V2IrB2 in Pnnm was studied in ML-r2SCAN, where its interband contribution to ε_2 at 1.25 eV equals 40.3.

Within ML-r2SCAN+rVV10, CuNiAsS2 in Cmc2_1 is found to have a transverse sound velocity of 2.83 km s⁻¹.